Neural-network predictions

compound  space group  functional  max. plasma freq. [eV]
tetragonal NiRu3In4  I4/mmm, No. 139  ML-DFT (r2SCAN)  4.61